ML-r2SCAN+rVV10 predicts that Fm-3m Cu(100) on P2/c GdTaO4(001), fit 2 (remark: this method failed a lab check) has an ideal work of separation (W_sep) of 0.93 J/m².